# Estimates from a network trained on simulations for possibly hypothetical materials

Crystal	Method	Remark	Young's modulus [GPa]
melt-quenched amorphous Si26.9La5.7Na3.2O64.1	ML-r2SCAN+rVV10	a learned potential made the glass	63
amorphous N53Si26B10H11 at 2.156 g/cm³	ML-r2SCAN+rVV10	a learned potential made the glass	140